Surrogate-model predictions

Compound  Space group  Case  Theory  Remark  Result
hexagonal La₂O₃  P3̄m1  P-H pair (P_O–Hᵢ)  ML-HSE06  shallow levels aren't counted  (2+/0) thermodynamic transition level above the valence band edge 2.45 eV
InGaZnO₄  P2/m  Ca-F pair (Ca_Zn–Fᵢ), an ordered alloy  ML-estimated HSE06  shallow levels aren't counted  (0/-) thermodynamic transition level above the valence band edge 0.9 eV
C  Fd-3m  vacancy of C next to interstitial Fe  estimated HSE06  shallow levels aren't counted  (+/0) thermodynamic transition level above the valence band edge 1.6 eV
zinc blende SiGe  -  N-Ni pair (N_Si–Niᵢ), an ordered alloy  ML-estimated HSE06  shallow levels aren't counted  (0/-) thermodynamic transition level above the valence band edge 0.6 eV
cubic Sc₂O₃  -  Mg-Nb pair (Mg_Sc–Nb_Sc)  ML-predicted HSE06  shallow levels aren't counted  (-/2-) thermodynamic transition level above the valence band edge 5.69 eV
wurtzite GaN  P63mc  Sc on Ga's site next to interstitial Fe  estimated HSE06  shallow levels aren't counted  (3+/2+) thermodynamic transition level above the valence band edge 0.15 eV
beta-Si3N4  P63/m  As on Si's site next to a vacancy of N  estimated HSE06  shallow levels aren't counted  (2+/0) thermodynamic transition level above the valence band edge 1.75 eV
α-quartz SiO₂  -  pair made of a substitutional C impurity at the Si site and a vanadium interstitial  ML-estimated HSE06  shallow levels aren't counted  (-/2-) thermodynamic transition level above the valence band edge 7.43 eV
tungstenite (WS₂)  P6₃/mmc  Cu-Te pair (Cu_W–Te_S)  ML-estimated HSE06  shallow levels aren't counted  (-/2-) thermodynamic transition level above the valence band edge 0.88 eV
ferroelectric orthorhombic HfO₂  -  Ca-Co pair (Ca_Hf–Coᵢ)  surrogate HSE06  shallow levels aren't counted  (+/0) thermodynamic transition level above the valence band edge 2.07 eV
h-BN  P6₃/mmc  As-Be pair (As_N–Be_B)  ML-HSE06  shallow levels aren't counted  (0/-) thermodynamic transition level above the valence band edge 2.9 eV
zinc blende GaAs  -  Be-K pair (Be_Ga–K_Ga)  ML-predicted HSE06  shallow levels aren't counted  (2-/3-) thermodynamic transition level above the valence band edge 0.97 eV